We used a machine-learned model to estimate what the named method would give for every value below; these are not calculations or measurements. Some random noise has been added.

The estimated HSE06 result for the Eb for neutral pair from neutral constituents (positive = bound) of Zn at the Si position neighboring Sr at the Si position in zinc blende GeSi (ordered alloy) is 1.2 eV.
The estimated HSE06 result for the binding energy (neutral defects, positive if bound) of beryllium on the silicon site paired with tin on the silicon site in zinc-blende SiGe (F-43m, an ordered alloy) is 0.20 eV.
Estimated HSE06 puts the interstitial-to-cluster binding energy for the vacancy-dopant cluster P2V in diamond-cubic germanium after capturing interstitial nickel (remark: all defects neutral) at 3.6 eV.
The complex binding energy for neutral defects (energy released on pairing) that estimated HSE06 assigns to the aluminum-lithium pair (Al_i–Li_i) in elemental silicon-I is about 0.4 eV.
The estimated HSE06 binding energy (positive if they attract) (between neutral defects) for a pair made of Co at an interstitial site and a Pt-on-Si substitution (Co(i)–Pt(Si)) in zinc blende SiGe (F-43m, ordered alloy structure) is 1.7 eV.
For the sequential binding energy (energy with which the preformed neutral cluster holds one further neutral interstitial) for a single tungsten interstitial attached to a vacancy decorated with one B on adjacent substitutional sites in Si-I, the estimated HSE06 value is 4.35 eV.
Method: estimated HSE06; property: stepwise interstitial binding energy; structure: the defect in Ge made by adding interstitial manganese to a cluster of four N substituted next to a vacancy (remark: all defects neutral); value: 1.4 eV.
With exchange and correlation described by estimated HSE06, the binding energy E_b (energy cost of separating the pair) for neutral pair from neutral constituents for the Ni_i–Fe_i complex in silicon-I is 0.7 eV.
Density functional theory with estimated HSE06 puts the incremental interstitial binding energy for one boron atom in an interstitial position attached to the ZnV complex in elemental silicon-I (remark: all defects neutral) at about 6.32 eV.
With the estimated HSE06 functional, the association energy for neutral pair from neutral constituents (> 0 is attractive) for Bi on Ge's site next to Ru on Ge's site in zinc-blende SiGe (F-43m, an ordered alloy) works out to 1.1 eV.
When the complex formed by substitutional titanium and substitutional sodium in silicon-I is treated with estimated HSE06, the binding energy E_b (energy cost of separating the pair) for neutral pair from neutral constituents is 2.2 eV.
Note on a complex of a Re substitutional and an Y substitutional in diamond cubic elemental silicon: binding energy (neutral pair from neutral constituents, energy cost of separating the pair) with estimated HSE06 is 2.62 eV.
Modelling the complex formed by Au replacing Si and Cd replacing Si (Au_Si–Cd_Si) in zinc blende SiGe (ordered alloy) with estimated HSE06, one finds that the E_bind (positive = bound) for neutral defects is 0.7 eV.
The value we adopt for the estimated HSE06 incremental interstitial binding energy of the copper interstitial held at a vacancy decorated with three C on adjacent substitutional sites in diamond-cubic germanium (remark: all defects neutral) is 3.6 eV.
We report the estimated HSE06 binding energy E_b (positive means attraction) for neutral pair from neutral constituents for Ru on Si's site next to interstitial S in diamond cubic Si (Fd-3m) as 1.47 eV.
